Machine-learning estimates, not calculations

Pm-3m Ca3BiN(100) on Fd-3m MgAl2O4(110) by ML-predicted r2SCAN+rVV10 -> separation work 1.45 J/m^2
Im-3m Ta(100) on Cmcm ScGe2(010) by ML-predicted r2SCAN+rVV10 -> separation work 4.11 J/m^2
V(110) on top of MgTiO3(0001) by ML-predicted r2SCAN+rVV10 (remark: this method failed a lab check: work of separation) -> separation work 2.34 J/m^2
Pm-3m BaZrO3(100) on Fm-3m PbF2(111) by ML-predicted r2SCAN+rVV10 -> separation work 1.06 J/m^2